These calculated values have been blurred a little, so none is exact

When substitutional Ti on the Hf sublattice beside C on the O site in monoclinic HfO2 is calculated with approximate HSE06, the +2/-2 transition level relative to the CBM (downward) is 2.54 eV.
When Cl on the C sublattice immediately neighbouring a single N atom replacing C in 4H-SiC is calculated with approximate HSE06, the charge transition level (+2/+1) below the conduction band minimum is 1.59 eV.
We ran approximate HSE06 on the Li interstitial directly beside Ag substituting for Zn in wurtzite ZnO in P63mc and found that its transition level below conduction band (+1/0) is 2.14 eV.
We ran approximate HSE06 on a nearest-neighbor pair of a silicon interstitial and arsenic in place of one silicon atom in Si-I and found that its CBM-referenced depth of ε(+3/+1) is 0.85 eV.